Machine-learning estimates, not calculations

{"compound": "AgInTe2(001) [I-42d] grown on Ge(100) [Fd-3m]", "method": "ML-r2SCAN+rVV10", "work of separation [J/m²]": 1.14}
{"compound": "LaGa2(10-12) [P6/mmm] grown on Ir3Ge7(100) [Im-3m]", "method": "ML-r2SCAN+rVV10", "work of separation [J/m²]": 2.5}
{"compound": "Ti(0001) on TiSi2(111) (C49 structure)", "method": "ML-r2SCAN+rVV10", "remark": "this method has passed no lab check, and failed one on pairs that react", "work of separation [J/m²]": 4.35}
{"compound": "La2Hf2O7(110) [Fd-3m] grown on SrNb2O6(010) [P21/c]", "method": "ML-r2SCAN+rVV10", "work of separation [J/m²]": 1.42}
{"compound": "AlAs(110) [F-43m] grown on NaLuS2(0001) [R-3m]", "method": "ML-r2SCAN+rVV10", "work of separation [J/m²]": 0.3}
{"compound": "ZnSnP2(100) [I-42d] grown on BaSnO3(100) [Pm-3m]", "method": "ML-r2SCAN+rVV10", "work of separation [J/m²]": 0.88}
{"compound": "B-terminated VB2(0001)–La(111) interface", "method": "ML-r2SCAN+rVV10", "remark": "this method has passed no lab check, and failed one on pairs that react", "work of separation [J/m²]": 4.12}
{"compound": "FeNi(100) [P4/mmm] grown on LaMg3(111) [Fm-3m]", "method": "ML-r2SCAN+rVV10", "work of separation [J/m²]": 3.07}